Approximate values from a learned model for materials that may not exist:

ML-r²SCAN+rVV10 with HSE06 band edges run on silver(111) contact on aluminum niobate (110) (remark: this method failed a lab check) finished: n-SBH = 1.22 eV
ML-r²SCAN run on 6H-SiC(0001)/erbium monosulfide interface finished: interfacial energy per unit area (γ_int) = 1.60 J m-2
ML-r²SCAN+rVV10 run on Li3Ba2TaN4 [C2/c] finished: mh = 2.71 m_0
ML-r²SCAN+U+rVV10 run on ScCrO4 [P2/c] finished: E_form = -2.65 eV atom⁻¹
ML-r²SCAN run on RuSb on GaN(10-10) finished: interfacial energy per unit area (γ_int) = 1.72 J m-2
ML-HSE06 run on CoTi2O4 [I41/a] finished: electronic dielectric constant = 5.44
ML-r²SCAN+rVV10 with HSE06 band edges run on YBiS3 [P21/m], S antisite on the Bi site (remark: further charges may be stable) finished: E(0/-) - E_VBM = 1.00 eV
ML-HSE06 run on SnC3 [P4122], Cr at the Sn position (remark: further charges may be stable) finished: E(+/0) - E_VBM = 0.11 eV
ML-r²SCAN run on YbF2V2O7 [C2/c] finished: unscreened plasma frequency = 0.29 eV
ML-r²SCAN run on OH4PbCl3 [R3] finished: electron band mass = 0.75 m_0
ML-HSE06 with spin–orbit coupling run on In0.1875Al0.125Ga0.6875As/In0.125Ga0.875As0.6875Sb0.3125 heterojunction on GaAs(001) (remark: this method failed a lab check) finished: barrier height for holes going from In0.1875Al0.125Ga0.6875As to In0.125Ga0.875As0.6875Sb0.3125 = -0.52 eV
ML-r²SCAN run on W, dilute Zn impurity finished: dissolution energy from the elemental solute = 1.23 eV
ML-r²SCAN+rVV10 run on P63/mmc PdTe(10-10) on Ibam SiSe2(100) (remark: this method failed a lab check) finished: interface separation energy = 0.19 J m-2
ML-r²SCAN on a learned potential's paths run on InRuO4 [P21/c], In vacancy migration, ion charge: 3, path: the easiest finished: activation barrier for hopping = 1.81 eV
ML-r²SCAN run on ZnGaLuS4 [Imma], neutral Lu vacancy, Lu-rich finished: E_f = 8.63 eV
ML-r²SCAN+rVV10 run on Cu6Te3Se2S [C2/m] (remark: without LO-TO splitting) finished: highest-frequency Γ mode without LO–TO splitting = 285 cm^-1
ML-r²SCAN run on Mo2Ir3Pt3 [Pm] finished: modulus of rigidity (G) = 134 GPa
ML-r²SCAN run on crystalline In3AlN4 in contact with a-Al2O3 (remark: a learned potential made the glass; this method failed a lab check) finished: effective metal work function = 4.25 eV
ML-r²SCAN+rVV10 with HSE06 band edges run on strontium orthotitanate (001)–calcium(001) interface finished: n-SBH = -0.26 eV
ML-r²SCAN with HSE06's shift run on non-crystalline Lu0.57Al0.35Si0.08OxNy (N/(N+O) = 0.52) (remark: a learned potential made the glass; this method failed a lab check) finished: predicted optical gap E_opt from Tauc extrapolation = 3.66 eV
ML-r²SCAN run on CaTi21GeIrN19 [P4/nmm], neutral N vacancy, N-rich finished: E_f = 1.14 eV
ML-HSE06 with spin–orbit coupling run on In0.125Al0.875As/CdSe on In0.625Al0.375As(001) (remark: this method failed a lab check) finished: barrier height for electrons going from In0.125Al0.875As to CdSe = -0.87 eV
ML-r²SCAN+rVV10 with HSE06 band edges run on beryllium aluminate (100)–gallium(010) interface finished: n-SBH = 4.61 eV
ML-HSE06 run on HgMn6O13 [R-3] finished: electronic dielectric constant = 6.21